ML-DFT-r2SCAN predicts that Na3Zn2PaS6 in P6_3/mmc has an energy separation to the next conduction band of 0.02 eV.

ML-r2SCAN+rVV10 gives BaYAuTe3 in Pnma an energy separation to the next conduction band of 0.01 eV.

ML-r2SCAN+rVV10 predicts that YSnTeP in R3m has an energy separation to the next conduction band of 0.72 eV.

ML-r2SCAN+rVV10 predicts that ZrSeS2 in P21/m has an energy separation to the next conduction band of 0.25 eV.

ML-DFT-r2SCAN gives Li3Nd(BO3)2 in P21/c an energy separation to the next conduction band of 0.09 eV.

ML-DFT-r2SCAN predicts that lutetium tantalate in P2_1/c has an energy separation to the next conduction band of 0.15 eV.

ML-r2SCAN+rVV10 gives Ba6Sr2Cd3I22 in P2_1/c an energy separation to the next conduction band of 0.08 eV.

ML-r2SCAN+rVV10 predicts that PbInHF2 in P2_1/m has an energy separation to the next conduction band of 0.52 eV.

ML-r2SCAN+rVV10 gives Ba4YAl2BiSe10 in Pmm2 an energy separation to the next conduction band of 0.04 eV.

ML-r2SCAN+rVV10 gives AgInSiTe4 in I-4 an energy separation to the next conduction band of 0.38 eV.

ML-DFT-r2SCAN predicts that K2LiInP2 in Ibam has an energy separation to the next conduction band of 0.20 eV.

ML-r2SCAN+rVV10 gives C12H18Ga4O2 in C2/c an energy separation to the next conduction band of 0.03 eV.